Approximate values from a learned model for known or invented materials.

ML-DFT (r2SCAN) run on non-crystalline SiO2-HfO2-La2O3 (45.8 mol% HfO2 and 4.2 mol% La2O3, balance SiO2) (remark: a learned potential made the glass) finished: static k value = 10.2
ML-DFT (r2SCAN) run on non-crystalline Y2O3-SiO2-B2O3-Al2O3 (32.8 mol% Y2O3, 6.6 mol% B2O3 and 6.6 mol% Al2O3, balance SiO2) (remark: a learned potential made the glass) finished: static k value = 10.5